{"formula": "Cu4Fe2Ga3Sc8", "sg": "P4/mmm, No. 123", "xc": "ML-DFT (r2SCAN)", "DOS at EF [per eV per atom]": 0.68}
{"formula": "Mn2WTa3", "sg": "P4/mmm, No. 123", "xc": "ML-DFT (r2SCAN)", "DOS at EF [per eV per atom]": 0.519}
{"formula": "Mg7FePt2", "sg": "P3m1", "xc": "ML-DFT (r2SCAN)", "DOS at EF [per eV per atom]": 0.429}
{"formula": "BaZrTiN3", "sg": "R3m", "xc": "ML-DFT (r2SCAN)", "DOS at EF [per eV per atom]": 0.314}
{"formula": "Hg8Fe12ZrLu", "sg": "P4/mmm, No. 123", "xc": "ML-DFT (r2SCAN)", "DOS at EF [per eV per atom]": 0.64}
{"formula": "Hf3YC3N", "sg": "I4mm, No. 107", "xc": "ML-DFT (r2SCAN)", "DOS at EF [per eV per atom]": 0.100}
{"formula": "As5Cu4", "sg": "P41212", "xc": "ML-DFT (r2SCAN)", "DOS at EF [per eV per atom]": 0.357}
{"formula": "Co5Zn2SnB2", "sg": "P4/mbm", "xc": "ML-DFT (r2SCAN)", "DOS at EF [per eV per atom]": 0.278}